Surrogate-model predictions

crystal, method, remark, work per unit area to separate the interface into two free surfaces [J m⁻²]
Fm-3m LaMg3(100) grown on Pnma MoO3(100), ML-predicted r2SCAN+rVV10, this method failed a lab check: work of separation, 4.76